Formula & Space group & Functional & Unscreened plasma frequency [eV] \\
\hline
Ta11Ce5 & Pm-3m & ML-r2SCAN meta-GGA & 3.19 \\
monoclinic Pd2GaTe3 & Cc & ML-r2SCAN+rVV10 & 2.79 \\
tetragonal Zr3Ag2Ru2RhAu4 & P4/mmm & ML-r2SCAN meta-GGA & 3.53 \\
HfCu4Zn & F-43m & ML-r2SCAN meta-GGA & 2.36 \\
tetragonal Zr18Fe12Cu5Rh3 & I4/m & ML-r2SCAN meta-GGA & 2.64 \\
orthorhombic Li4Tb3Zn3Bi8Pd6 & Pmmn & ML-r2SCAN meta-GGA & 3.07 \\
Co7Hg3PdRu & Pm & ML-r2SCAN meta-GGA & 4.39 \\
orthorhombic NiBi & Cmcm & ML-r2SCAN+rVV10 & 5.69 \\
Hf3Sb2N2 & R-3m & ML-r2SCAN meta-GGA & 3.72 \\
orthorhombic Ba3Sc9In12Ir12Pt2 & Immm & ML-r2SCAN meta-GGA & 2.44 \\
SrGe3Si4 & P-3m1 & ML-r2SCAN meta-GGA & 1.54 \\
orthorhombic MnFe2Rh3 & Pmmm & ML-r2SCAN meta-GGA & 4.28 \\